Output of a DFT surrogate for possibly hypothetical materials

orthorhombic Te2GeO4 [Fddd] by ML-r2SCAN meta-GGA => transverse sound velocity 1.92 km/s
Y2HfPd3 [P-3m1] by ML-r2SCAN meta-GGA => transverse sound velocity 1.88 km/s
Y3As2Ru [P-3m1] by ML-r2SCAN meta-GGA => transverse sound velocity 2.83 km/s
orthorhombic Ta2Be9Cu7Ni3Pt2 [Immm] by ML-r2SCAN meta-GGA => transverse sound velocity 3.12 km/s
SnIrO4 [I41md] by ML-r2SCAN+rVV10 => transverse sound velocity 3.12 km/s
tetragonal Cd2GaSiSbMoO10 [P42nm] by ML-r2SCAN meta-GGA => transverse sound velocity 3.22 km/s
orthorhombic GdIrO3 [Imm2] by ML-r2SCAN meta-GGA => transverse sound velocity 2.44 km/s
monoclinic Nb3Rh2Al [C2/m] by ML-r2SCAN meta-GGA => transverse sound velocity 2.84 km/s
NaZn2Mg2 [I4/mmm] by ML-r2SCAN meta-GGA => transverse sound velocity 2.32 km/s
orthorhombic Ca2Cu3Si3 [Amm2] by ML-r2SCAN meta-GGA => transverse sound velocity 3.47 km/s
trigonal ScHfCu2Sn2 [P-3m1] by ML-r2SCAN meta-GGA => transverse sound velocity 2.65 km/s
SrLaMnP4 [P21/m] by ML-r2SCAN meta-GGA => transverse sound velocity 2.49 km/s
orthorhombic Be9CdSi2S14 [Pbcm] by ML-r2SCAN meta-GGA => transverse sound velocity 4.19 km/s
Nb3Pd4Rh8Au3 [Cmmm] by ML-r2SCAN meta-GGA => transverse sound velocity 2.63 km/s
triclinic U3In4Sn12GeS28 [P-1] by ML-r2SCAN+rVV10 => transverse sound velocity 1.86 km/s
tetragonal La5MgPt4 [P4/mmm] by ML-r2SCAN meta-GGA => transverse sound velocity 1.33 km/s
orthorhombic Na3SnBi2 [Imma] by ML-r2SCAN meta-GGA => transverse sound velocity 1.54 km/s
Zr6Sn3Ge2 [P2/m] by ML-r2SCAN meta-GGA => transverse sound velocity 2.89 km/s
rhombohedral Sc8Hg3OSe4 [R-3m] by ML-r2SCAN meta-GGA => transverse sound velocity 2.46 km/s
tetragonal LaOs2B2 [I4/mmm] by ML-r2SCAN meta-GGA => transverse sound velocity 2.38 km/s
YCaSi [I4/mmm] by ML-r2SCAN meta-GGA => transverse sound velocity 3.53 km/s
tetragonal NiSr8 [I4/mmm] by ML-r2SCAN meta-GGA => transverse sound velocity 1.60 km/s
monoclinic C8H4RuO4 [P2/c] by ML-r2SCAN+rVV10 => transverse sound velocity 1.75 km/s
V8Sn [I4/mmm] by ML-r2SCAN meta-GGA => transverse sound velocity 3.01 km/s